All results below come from a machine-learned surrogate that estimates what the named method would give; none is a calculation or measurement. Some random noise has been added.

Applied to a complex of the Pt interstitial and substitutional Si at nearest-neighbour separation in germanium (remark: all defects neutral), ML-predicted HSE06 gives the defect-pair binding energy as 0.3 eV.
Next is W(110)/Ta-ended tungsten carbide-type TaN(0001) with 2.1 atoms of S per square nanometre between film and substrate (remark: this method has passed no lab check, and failed one on pairs that react), where ML-predicted r2SCAN+rVV10 puts the relaxed work of separation (impurity left on the energetically preferred surface) at 4.5 J/m2.
Estimated dopant segregation energy (best interface site relative to the semiconductor interior, negative if the interface is preferred) for an interface between YGe and Si(110) containing a single Pt interstitial (remark: an idealized interface) (ML-predicted r2SCAN): -2.88 eV.
The ML-predicted r2SCAN value of the bulk-to-interface segregation energy for a single Zn atom replacing Si in the interfacial region of Y3Si5 (AlB2 type with ordered vacancies)/SiGe(001) (remark: an idealized interface) is -1.7 eV.
When Sn(100) deposited over 1.0e15 S atoms per square centimetre on Ga-ended Ti2GaC(0001) (211 MAX structure) (remark: not checked against measurements) is treated with ML-predicted r2SCAN, the relaxed separation energy per unit area is 0.38 J/m².
Based on ML-predicted HSE06, the binding energy (drop in energy from two distant neutral defects to one neutral pair) for a pair of adjacent defects in SnO2 (P42/mnm) comprising one W atom in an interstitial position and S on the O sublattice is estimated at 0.4 eV.
When interstitial C at an interface site in the CoSi (FeSi type)/Ge(111) stack (remark: an idealized interface) is treated with ML-predicted r2SCAN, the interface segregation energy is -1.74 eV.
With exchange and correlation described by ML-predicted HSE06, the incremental interstitial binding energy for the complex formed when the S interstitial joins a vacancy whose nearest neighbours include two As in germanium (remark: all defects neutral) is 2.38 eV.
In ML-predicted HSE06, the pair binding energy associated with the Zr interstitial in the first coordination shell of a single C interstitial in polar orthorhombic HfO2 (remark: all defects neutral) is about 3.34 eV.
Based on ML-predicted HSE06, the pair binding strength (energy by which the neutral pair lies below its separate neutral constituents) for a complex of the Sb-on-As substitution and one Mo atom in an interstitial position at nearest-neighbour separation in AlAs (F-43m) is estimated at 0.20 eV.
The short answer is that the ML-predicted r2SCAN segregation energy (negative when the best interface site is more stable than a site inside the semiconductor) for an interface between Ta2B and Si(110) containing the vanadium interstitial (remark: an idealized interface) is -2.2 eV.
Property: defect-pair binding energy; system: silicon with the Ba-on-Si substitution sitting right next to one Ba atom in place of a host Si atom (remark: all defects neutral); ML-predicted HSE06 value: 2.4 eV.
Turning to W(110) bonded to MgO(001) (rock salt structure) with B at an areal density of 3.4 nm^-2 in between (remark: this method failed a lab check: a work of adhesion's change between two substrates), the ML-predicted r2SCAN+rVV10 work of separation after relaxation amounts to 1.5 J/m².
Note on the Au_i defect with a single B interstitial as its nearest neighbour in Ge: neutral-pair binding energy (positive when the pair is more stable than its separate neutral parts) with ML-predicted HSE06 is about 1.5 eV.
The ML-predicted HSE06 value of the defect-pair binding energy for monolayer MoS2 containing an added Fe atom on top of the layer and a single Fe atom replacing Mo as nearest neighbours (remark: all defects neutral) is about 3.1 eV.
In the ML-predicted HSE06 description of SiGe, ordered as zinc blende (the real alloy is random) in which the V_Ge defect has captured the Li interstitial (remark: all defects neutral), the defect-pair binding energy is about 0.7 eV.
Note on cubic BN containing Zn substituting for B and substitutional Ni on the B site as nearest neighbours: defect binding energy (pair and separate parts all uncharged, positive means bound) with ML-predicted HSE06 is 0.66 eV.
